## Ca6As2PTe3 [Cmmm]
ML-r²SCAN+rVV10 results
imaginary dielectric function ε2(633 nm): 1.5

## SmTiO2N [Pmc2_1]
ML-r²SCAN shifted to the HSE06 gap results
theoretical maximum power conversion efficiency of a 0.5 μm thick solar cell from direct absorption: 4.7 %

## NbVCrRu [P4mm]
ML-r²SCAN results
ρλ along the worst axis: 18.2 ×10⁻¹⁶ Ω m²

## CaAg5Ga7 [Imm2]
ML-r²SCAN results
second-order elastic constant C44: 27.1 GPa

## Mo2RhAl [P2_1/m]
ML-r²SCAN results
second-order elastic constant C13: 157 GPa

## YP3O9 [C222_1], (010) face
ML-r²SCAN results
energy of filled surface states above the top of the valence band: 1.22 eV

## LaRu2Cu2B [Pm-3m]
ML-r²SCAN results
reflectance dip wavelength: 614 nm

## RbPO2N2H4 [P4_32_12]
ML-r²SCAN results
specific heat cv at 298 K: 0.715 J/g·K

## HfZrCu [C2/m]
ML-r²SCAN results
second-order elastic constant C33: 168 GPa

## KNa3S8Br12 [P-1]
ML-r²SCAN+rVV10 results
tensile modulus: 13.9 GPa

## Sc2IrAl3 [R-3m]
ML-r²SCAN results
interband ε2 at 3 eV: 9.6

## Ba3Ge2N2 [P2_1/m]
ML-GGA-PBEsol results
crystallographic density Dx: 5.57 g cm⁻³